Estimated by a model fitted to DFT

{"compound": "Fm-3m Al(100) on Cmcm YSi(010)", "method": "estimated r²SCAN+rVV10", "interfacial work of separation [J m⁻²]": 1.79}
{"compound": "Fm-3m Ni(100)/Pm-3m TiTc(100) interface", "method": "estimated r²SCAN+rVV10", "interfacial work of separation [J m⁻²]": 4.61}
{"compound": "P63/mmc V2AlC(0001)/Pn-3m Cu2O(111) interface", "method": "estimated r²SCAN+rVV10", "remark": "this method failed a lab check: work of separation", "interfacial work of separation [J m⁻²]": 3.91}
{"compound": "Ru(0001) on TeO2(101) (paratellurite structure)", "method": "estimated r²SCAN+rVV10", "remark": "this method failed a lab check: a work of adhesion's change between two substrates", "interfacial work of separation [J m⁻²]": 1.39}
{"compound": "Ti(0001)/Ti-terminated Ti2GaC(0001) (211 MAX structure) interface", "method": "estimated r²SCAN+rVV10", "remark": "this method has passed no lab check, and failed one on pairs that react", "interfacial work of separation [J m⁻²]": 4.39}
{"compound": "Pnma Pd3B(001)/P63/mmc Hf(0001) interface", "method": "estimated r²SCAN+rVV10", "interfacial work of separation [J m⁻²]": 4.36}
{"compound": "Cr(110)/TaB(101) (CrB structure) interface", "method": "estimated r²SCAN+rVV10", "remark": "this method has passed no lab check, and failed one on pairs that react", "interfacial work of separation [J m⁻²]": 3.9}
{"compound": "I-42d CaGeN2(100) on P-3m1 SrMg2N2(10-11)", "method": "estimated r²SCAN+rVV10", "interfacial work of separation [J m⁻²]": 1.29}